Machine-learning estimates, not calculations

- germanium, Cu-Li pair (Cu_i–Li_i): surrogate hybrid DFT (HSE06) binding energy for (Cu_i–Li_i) (q = 0) from Cu_i (q = +1) + Li_i (q = +1) + 2 e⁻ (positive = bound) 0.08 eV
- cuprite dicopper oxide, F-Si pair (F_O–Si_O): ML-predicted hybrid DFT (HSE06) binding energy for (F_O–Si_O) (q = 0) from F_O (q = 0) + Si_O (q = 0) (positive = bound) 0.26 eV
- CaF2 (space group Fm-3m), vacancy of Ca next to interstitial Cl: ML-hybrid DFT (HSE06) binding energy for (V_Ca–Cl_i) (q = -3) from V_Ca (q = -2) + Cl_i (q = -1) (positive = bound) -0.29 eV
- cubic Sc2O3 (space group Ia-3), As on Sc's site next to Be on Sc's site: estimated hybrid DFT (HSE06) binding energy for (As_Sc–Be_Sc) (q = +2) from As_Sc (q = +2) + Be_Sc (q = 0) (positive = bound) 0.71 eV
- diamond (carbon), S-Na pair (S_C–Na_i): estimated hybrid DFT (HSE06) binding energy for EF at midgap (positive = bound) -0.2 eV
- alpha-SnO (space group P4/nmm), Br on O's site next to interstitial F: ML-predicted hybrid DFT (HSE06) binding energy for neutral defects (positive = bound) 0.95 eV
- α-quartz silicon dioxide, Be-C pair (Be_Si–C_Si): ML-hybrid DFT (HSE06) binding energy for neutral defects (positive = bound) 1.17 eV
- 4H-silicon carbide (space group P6_3mc), Cl-F pair (Cl_i–F_i): ML-estimated hybrid DFT (HSE06) binding energy for neutral defects (positive = bound) 4.37 eV
- tetragonal SrTiO3 (space group I4/mcm), S on O's site next to Sn on Sr's site: ML-predicted hybrid DFT (HSE06) binding energy for (S_O–Sn_Sr) (q = 0) from S_O (q = 0) + Sn_Sr (q = 0) (positive = bound) 0.36 eV
- gallium(III) arsenide, N-Ni pair (N_i–Ni_i): ML-predicted hybrid DFT (HSE06) binding energy for EF at midgap (positive = bound) 0.62 eV
- ferroelectric orthorhombic hafnium dioxide, Nb-Si pair (Nb_Hf–Si_O): surrogate hybrid DFT (HSE06) binding energy for (Nb_Hf–Si_O) (q = -3) from Nb_Hf (q = -1) + Si_O (q = -2) (positive = bound) 0.55 eV
- wurtzite beryllia (space group P6_3mc), Cu-Li pair (Cu_Be–Li_Be): surrogate hybrid DFT (HSE06) binding energy for neutral defects (positive = bound) 1.06 eV
- cubic zinc(II) sulfide, Al-P pair (Al_Zn–P_S): surrogate hybrid DFT (HSE06) binding energy for (Al_Zn–P_S) (q = +1) from Al_Zn (q = +1) + P_S (q = 0) (positive = bound) 0.22 eV
- monoclinic IGZO (space group P2/m), As-Ti pair (As_O–Ti_Zn), an ordered alloy: ML-hybrid DFT (HSE06) binding energy for (As_O–Ti_Zn) (q = +7) from As_O (q = +5) + Ti_Zn (q = +2) (positive = bound) -2.41 eV
- tetragonal hafnium orthosilicate (space group I4_1/amd), Sc-Sc pair (Sc_Hf–Sc_Si): estimated hybrid DFT (HSE06) binding energy for EF at the VBM (positive = bound) 0.63 eV
- θ-aluminium oxide, Y-Ni pair (Y_Al–Ni_i): surrogate hybrid DFT (HSE06) binding energy for (Y_Al–Ni_i) (q = +2) from Y_Al (q = 0) + Ni_i (q = +2) (positive = bound) 0.26 eV
- anatase (titania), Ga-Ta pair (Ga_Ti–Ta_Ti): estimated hybrid DFT (HSE06) binding energy for (Ga_Ti–Ta_Ti) (q = 0) from Ga_Ti (q = -1) + Ta_Ti (q = +1) (positive = bound) 0.13 eV
- c-boron arsenide, Mo-P pair (Mo_B–P_As): ML-hybrid DFT (HSE06) binding energy for (Mo_B–P_As) (q = 0) from Mo_B (q = 0) + P_As (q = 0) (positive = bound) 0.52 eV
- silicon, Bi-Cu pair (Bi_Si–Cu_i): ML-hybrid DFT (HSE06) binding energy for (Bi_Si–Cu_i) (q = 0) from Bi_Si (q = 0) + Cu_i (q = 0) (positive = bound) 0.31 eV
- bixbyite In2O3 (space group Ia-3), interstitial Cl next to interstitial H: ML-hybrid DFT (HSE06) binding energy for EF at the CBM (positive = bound) -0.1 eV
- wurtzite ZnO (space group P63mc), In on Zn's site next to interstitial Zn: surrogate hybrid DFT (HSE06) binding energy for neutral defects (positive = bound) -0.5 eV
- hexagonal La2O3 (space group P-3m1), Re on La's site next to Sn on La's site: ML-predicted hybrid DFT (HSE06) binding energy for neutral defects (positive = bound) 1.44 eV
- zinc-blende CdTe (space group F-43m), Cl on Te's site next to Zr on Cd's site: ML-hybrid DFT (HSE06) binding energy for (Cl_Te–Zr_Cd) (q = +3) from Cl_Te (q = +1) + Zr_Cd (q = +2) (positive = bound) -0.58 eV
- gallium(III) nitride, Be-Ni pair (Be_i–Ni_i): surrogate hybrid DFT (HSE06) binding energy for (Be_i–Ni_i) (q = +2) from Be_i (q = +2) + Ni_i (q = 0) (positive = bound) 0.27 eV